ML-r2SCAN+rVV10 gives Cs2MgTiTe4 (space group C2/c) (at 300 K) a monoisotopic lattice thermal conductivity of 0.293 W/m·K.
ML-HSE06 hybrid DFT predicts that Li4CeGd3Te8 (space group P3m1) has an electronic contribution to the dielectric constant of 6.59.
ML-r2SCAN meta-GGA gives RaGa4O7 (space group P63/m) (remark: without LO-TO splitting) a highest-frequency Γ mode without LO–TO splitting of 797 cm^-1.
ML-r2SCAN+rVV10 gives a bilayer of TaMn2Te3 (remark: this method failed a lab check) a W_sep of 0.333 J m⁻².
ML-r2SCAN+rVV10 with HSE06 band edges predicts that a film of NbAs(001) on cubic C(110) (remark: this method failed a lab check) has an n-type Schottky barrier of 4.41 eV.
ML-r2SCAN, quasi-harmonic to first order gives Cd2ZnSe3 (space group Imm2) an α_V/3 at 300 K (r2SCAN) of 5.7 ppm/K.
ML-r2SCAN+rVV10 predicts that KNpSe2 (space group P-3m1) has a hole effective mass of 0.93 m_0.
ML-r2SCAN meta-GGA predicts that Rb7YSi14Pt17 (space group P-31m) has a shear modulus of 23.3 GPa.
ML-r2SCAN+rVV10, averaged at 300 K gives lutetium orthoniobate (space group P2/c) an average effective mass of holes of 2.27 m_0.
ML-r2SCAN meta-GGA gives the (0 0 1) surface plane of MgPd2 (space group I4/mmm) an electron work function of 4.58 eV.
ML-HSE06 on a learned potential's paths gives V_Mg migration in magnesium orthostannate (space group I41/acd) (ion charge: 2, path: the easiest) an activation barrier for hopping of 0.82 eV.
ML-r2SCAN+rVV10 predicts that K2AgN (space group C2/m) has a heat of formation of -0.02 eV/atom.
ML-HSE06 hybrid DFT gives Ca2Hf7Co7Ge7As2O35 (space group P-1) an estimated band gap of 2.59 eV.
an ML model of a dielectric-dependent hybrid with spin–orbit coupling predicts that the BaSnO3/BaxPb1−xSnO3 (x = 0.5) heterojunction, (001) orientation, at the in-plane lattice constant of Y0.5Bi0.5Sc0.5Lu0.5O3 (remark: this method failed a lab check) has a band offset VBM(BaSnO3) − VBM(Ba0.5Pb0.5SnO3) of -0.59 eV.
ML-r2SCAN+rVV10 gives a-Sn0.52Nb0.29Ge0.19Ox (remark: a learned potential made the glass) a tensile modulus of 96 GPa.
ML-RPBE gives the (1 0 0) surface plane of Ti2SnIr3Rh4 (space group I-4m2) a RPBE adsorption energy of H of -0.63 eV.
ML-r2SCAN meta-GGA gives the (1 0 0) surface plane of Zr2Si3 (space group Pmma) an electron work function of 4.10 eV.
ML-r2SCAN meta-GGA predicts that PdPo7O16 (space group P-1) has a low-frequency dielectric constant of 50.3.
ML-r2SCAN meta-GGA gives the (0001) surface plane of NaZr2NbC2O2 (space group R-3m) a surface energy per unit area of 0.93 J m⁻².
ML-r2SCAN meta-GGA gives Cu2ScAlO4 (space group P63/mmc) a conduction-band effective mass of 0.89 m_0.
ML-DFT (PBEsol) predicts that W2Si3O12 (space group P321) has a compression modulus of 52 GPa.
ML-r2SCAN meta-GGA gives AgSnHF5 (space group P1) a compression modulus of 21.2 GPa.
ML-r2SCAN meta-GGA gives amorphous Hf97Ba3 oxide (remark: a learned potential made the glass) a static relative permittivity ε_r of 18.8.
ML-r2SCAN+rVV10 predicts that AgTlI4 (space group P21/c) has a conduction-band effective mass of 0.55 m_0.
ML-r2SCAN meta-GGA predicts that NiTc14Cr (space group P4/mmm) has a heat of formation of 0.03 eV/atom.
ML-r2SCAN meta-GGA gives Ti3Al21Ru16Au8 (space group Cm) an estimated band gap of 0.00 eV.
ML-r2SCAN meta-GGA predicts that Sc in Cu at 450 K has a grain boundary segregation free energy of -0.86 eV.
ML-r2SCAN+rVV10 with HSE06 band edges predicts that the Pd(111)/1L-PdSe2 junction (remark: this method failed a lab check) has an n-type Schottky barrier of 1.03 eV.
ML-r2SCAN meta-GGA gives Al/GaAs(100) an interface energy of 0.64 J m⁻².
ML-r2SCAN meta-GGA predicts that Zr–Nb–Si amorphous alloy (51 at.% Zr, 14 at.% Nb and 35 at.% Si) (remark: a learned potential made the glass) has a per-atom formation energy of -0.54 eV/atom.
ML-r2SCAN meta-GGA predicts that LiAgZn2F6 (space group C2/c) has an estimated band gap of 2.41 eV.
ML-r2SCAN with HSE06's shift predicts that amorphous Zr37As28Sb5Si30 (remark: a learned potential made the glass; this method failed a lab check) has an estimated Tauc optical gap of 2.23 eV.